# Estimates from a network trained on simulations for real and hypothetical materials

When NaCaPO4 [No. 62] is calculated with ML-HSE06, on the structure from r²SCAN+U, the electronic permittivity is 2.45.